Machine-learning estimates, not calculations

{"compound": "Cu₆Sn₅ (110)/TiSi₂ (010) [Cmcm] interface", "method": "surrogate r2SCAN+rVV10", "work of interfacial separation [J m-2]": 2.51}
{"compound": "Ga₂AsP (100) [zincblende (110)]/AlSb (110) interface", "method": "surrogate r2SCAN+rVV10", "work of interfacial separation [J m-2]": 0.86}
{"compound": "Pa-3 PdSb2(111) on P63/mmc Ti3SiC2(0001)", "method": "surrogate r2SCAN+rVV10", "work of interfacial separation [J m-2]": 3.43}
{"compound": "monoclinic BiVO₄ (010)/t-HfO₂ (100) interface", "method": "surrogate r2SCAN+rVV10", "work of interfacial separation [J m-2]": 1.31}
{"compound": "TbN (100)/BaSe (100) interface", "method": "surrogate r2SCAN+rVV10", "work of interfacial separation [J m-2]": 0.47}
{"compound": "LuRh₂ (100)/TiIr₃ (110) interface", "method": "surrogate r2SCAN+rVV10", "work of interfacial separation [J m-2]": 4.64}
{"compound": "TiGe₂ (111)/TeO₂ (100) interface", "method": "surrogate r2SCAN+rVV10", "remark": "this method failed a lab check: work of separation", "work of interfacial separation [J m-2]": 0.46}
{"compound": "Pnma YScO3(001) on F-43m DyNiSb(110)", "method": "surrogate r2SCAN+rVV10", "work of interfacial separation [J m-2]": 1.43}
{"compound": "Cu (110)/Nb₅Si₃ (101) interface", "method": "surrogate r2SCAN+rVV10", "work of interfacial separation [J m-2]": 3.3}
{"compound": "Au (100)/KN₃ (001) interface", "method": "surrogate r2SCAN+rVV10", "remark": "this method failed a lab check: work of separation", "work of interfacial separation [J m-2]": 0.41}
{"compound": "ScAlO₃ (001)/B (11-20) interface", "method": "surrogate r2SCAN+rVV10", "work of interfacial separation [J m-2]": 2.09}
{"compound": "Nb (110)/NdPt₂ (111) interface", "method": "surrogate r2SCAN+rVV10", "work of interfacial separation [J m-2]": 3.54}
{"compound": "La (111) on top of B-terminated ReB₂ (0001)", "method": "surrogate r2SCAN+rVV10", "remark": "this method has passed no lab check, and failed one on pairs that react", "work of separation (WoS) [J m-2]": 3.51}
{"compound": "Fm-3m ThSe(100) on Fm-3m K2S(110)", "method": "surrogate r2SCAN+rVV10", "remark": "this method failed a lab check: work of separation", "work of interfacial separation [J m-2]": 0.47}
{"compound": "CuPd (110) on top of B-terminated TaB₂ (0001)", "method": "surrogate r2SCAN+rVV10", "remark": "this method has passed no lab check, and failed one on pairs that react", "work of separation (WoS) [J m-2]": 3.48}
{"compound": "ZnSe₂ (100)/GdNbO₄ (110) interface", "method": "surrogate r2SCAN+rVV10", "work of interfacial separation [J m-2]": 0.44}
{"compound": "TaB (111)/MoP (10-10) interface", "method": "surrogate r2SCAN+rVV10", "work of interfacial separation [J m-2]": 3.57}
{"compound": "KSmS₂ (10-14)/BaMgF₄ (010) interface", "method": "surrogate r2SCAN+rVV10", "work of interfacial separation [J m-2]": 0.7}
{"compound": "TiRe (111)/wurtzite CuI (0001)B interface", "method": "surrogate r2SCAN+rVV10", "remark": "this method failed a lab check: work of separation", "work of interfacial separation [J m-2]": 1.97}
{"compound": "monoclinic HfO₂ (11-1)/Tm₂O₂S (0001) interface", "method": "surrogate r2SCAN+rVV10", "work of interfacial separation [J m-2]": 1.54}
{"compound": "P-6m2 NbN(10-10) on P-3m1 Ba5Nb4O15(0001)", "method": "surrogate r2SCAN+rVV10", "remark": "this method failed a lab check: work of separation", "work of interfacial separation [J m-2]": 0.62}
{"compound": "CuGaTe₂ (110)/CaZnF₄ (101) interface", "method": "surrogate r2SCAN+rVV10", "work of interfacial separation [J m-2]": 0.5}
{"compound": "RhTe (10-10)/ZnSnAs₂ (110) interface", "method": "surrogate r2SCAN+rVV10", "remark": "this method failed a lab check: work of separation", "work of interfacial separation [J m-2]": 1.23}
{"compound": "P4/mmm NbIr(101) on Pm-3m BaSnO3(100)", "method": "surrogate r2SCAN+rVV10", "remark": "this method failed a lab check: work of separation", "work of interfacial separation [J m-2]": 3.02}